Estimated by a model fitted to DFT

Q: What does estimated r²SCAN+rVV10 give for I4/mmm TiAl₃(101) on a Pnma MoO₃(100) substrate (remark: this method failed a lab check: work of separation)?
A: The work of separation is 2.88 J/m².

Task: estimate the estimated r²SCAN+rVV10 result for P3̄m1 PtSe₂(0001) on a P6/mmm BaAg₅(112̄1) substrate.
Answer: work of separation 0.94 J/m²

Q: What does estimated r²SCAN+rVV10 give for Cmc2₁ Al₄CO₄(110) on a R3̄c TeO₃(101̄1) substrate?
A: The work of separation is 2.56 J/m².

Q: What does estimated r²SCAN+rVV10 give for P3₁21 IrGe₄(101̄1) on a Fm3̄m Li₂S(110) substrate (remark: this method failed a lab check: work of separation)?
A: The work of separation is 0.53 J/m².

Task: estimate the estimated r²SCAN+rVV10 result for C2/m CuAl(112̄) on a P4₂/mnm IrO₂(100) substrate.
Answer: work of separation 4.78 J/m²

Q: What does estimated r²SCAN+rVV10 give for Cu(111) on NiSi(210) (MnP structure) (remark: this method has passed no lab check, and failed one on pairs that react)?
A: The work of separation is 3.12 J/m².

Q: What does estimated r²SCAN+rVV10 give for I4/mmm Hf₃Te₂(001) on a Pnma SrRuO₃(100) substrate?
A: The work of separation is 0.48 J/m².

Task: estimate the estimated r²SCAN+rVV10 result for P2/c InNbO₄(010) on a P1̄ CaGe₂O₅(010) substrate.
Answer: work of separation 1.12 J/m²

Q: What does estimated r²SCAN+rVV10 give for Pnma Co₂Si(101) on a R3̄m RbSmSe₂(0001) substrate (remark: this method failed a lab check: work of separation)?
A: The work of separation is 0.54 J/m².

Task: estimate the estimated r²SCAN+rVV10 result for P6/mmm AlB₂(0001) on an I4/mmm In(110) substrate.
Answer: work of separation 1.26 J/m²

Task: estimate the estimated r²SCAN+rVV10 result for a Sn(100) coating on Mo₂N(001) (remark: this method has passed no lab check, and failed one on pairs that react).
Answer: work of separation 2.12 J/m²

Q: What does estimated r²SCAN+rVV10 give for I4/m Nb₅Se₄(100) on a P4₁32 Nb₃Al₂C(100) substrate?
A: The work of separation is 1.39 J/m².

Q: What does estimated r²SCAN+rVV10 give for P-3m1 SrMg2Bi2(10-11) on Cmce BaSiN2(010)?
A: The work of separation is 0.63 J/m².

Q: What does estimated r²SCAN+rVV10 give for Fm3̄m Rh(111) on a P4₂/nmc ZrO₂(001) substrate (remark: this method failed a lab check: work of separation)?
A: The work of separation is 1.42 J/m².

Q: What does estimated r²SCAN+rVV10 give for Cmcm ZrSi(010) on a Pnma IrSi(101) substrate?
A: The work of separation is 2.91 J/m².

Task: estimate the estimated r²SCAN+rVV10 result for Pa3̄ CuS₂(110) on a Cmc2₁ BaMgF₄(010) substrate (remark: this method failed a lab check: work of separation).
Answer: work of separation 0.32 J/m²

Task: estimate the estimated r²SCAN+rVV10 result for Pnnm NiSb2(101) on Fd-3m Si(110) (remark: this method failed a lab check: work of separation).
Answer: work of separation 1.8 J/m²

Task: estimate the estimated r²SCAN+rVV10 result for Pm3̄m HoHg(111) on a Fm3̄m Ag(100) substrate.
Answer: work of separation 2.08 J/m²

Task: estimate the estimated r²SCAN+rVV10 result for Fm3̄m Na₂O(111) on a P6₃/mmc GaSe(0001) substrate.
Answer: work of separation 0.29 J/m²

Q: What does estimated r²SCAN+rVV10 give for W(110) on Ta-ended TaB2(0001) (aluminium diboride structure) (remark: this method has passed no lab check, and failed one on pairs that react)?
A: The work of separation is 5.9 J/m².

Q: What does estimated r²SCAN+rVV10 give for Pnnm OsP₂(001) on an I4̄2d CuAlS₂(101) substrate?
A: The work of separation is 1.45 J/m².

Q: What does estimated r²SCAN+rVV10 give for Fm3̄m La(111) on an I4/mcm Mo₅Si₃(110) substrate?
A: The work of separation is 3.05 J/m².

Q: What does estimated r²SCAN+rVV10 give for Pm3̄m TbMg(110) on a Pm3̄m VTc(111) substrate?
A: The work of separation is 3.21 J/m².

Q: What does estimated r²SCAN+rVV10 give for Pm3̄m LaB₆(111) on a P4/mmm TiAlN₂(001) [rock salt (100)] substrate?
A: The work of separation is 1.61 J/m².

Q: What does estimated r²SCAN+rVV10 give for Cmcm ZrSi₂(001) on a P6₃/mmc Mg(101̄1) substrate?
A: The work of separation is 1.99 J/m².

Task: estimate the estimated r²SCAN+rVV10 result for Pm3̄m Cu₃Au(110) on a P4/mmm FePt(100) substrate.
Answer: work of separation 4.26 J/m²

Task: estimate the estimated r²SCAN+rVV10 result for Fm3̄m Co₂MnGe(100) on a Cmce Ga(111) substrate.
Answer: work of separation 3.5 J/m²

Task: estimate the estimated r²SCAN+rVV10 result for P6/mmm LaGa2(10-11) on Pm-3n Mo3Si(110).
Answer: work of separation 3.37 J/m²

Q: What does estimated r²SCAN+rVV10 give for R32 Ni₃Se₂(101̄1) on a Pbcn AlTaO₄(010) substrate (remark: this method failed a lab check: work of separation)?
A: The work of separation is 0.49 J/m².

Q: What does estimated r²SCAN+rVV10 give for P4/mmm FeNi(101) on P-62m Pd2Si(0001)?
A: The work of separation is 3.49 J/m².

Task: estimate the estimated r²SCAN+rVV10 result for Im3̄m Mo(110) on a P6̄m2 InSe(0001) substrate (remark: this method failed a lab check: work of separation).
Answer: work of separation 1.75 J/m²

Task: estimate the estimated r²SCAN+rVV10 result for P6̄2m TaN(101̄0) on a Fm3̄m RbI(110) substrate (remark: this method failed a lab check: work of separation).
Answer: work of separation 0.88 J/m²